Approximate values: calculated results with some random noise added.

This section concerns Te replacing Ge or Si at the interface between Si0.75Ge0.25 and the Si(110) substrate (incorporated dose: 0.6x10^14 at/cm2) (remark: the alloy is an ordered stand-in), whose ΔE_seg (bulk Si → interface) in approximate r2SCAN is 0.03 eV.
Approximate r2SCAN predicts the vacancy formation energy (VFE) for Rh-vacancy-assisted migration of Rh-site Ni in Rh to be 1.85 eV.
What does approximate HSE06 give for the pairing energy (positive if bound) for neutral defects of a Mg–Si defect pair (Mg_{Si}–Si_{C}) in 4H-SiC? 2.0 eV.
[approximate PBE0] The ε(0/-) − E_v for a Hf–Sc defect pair (Hf_{Al}–Sc_{Al}) in AlN is 5.4 eV.
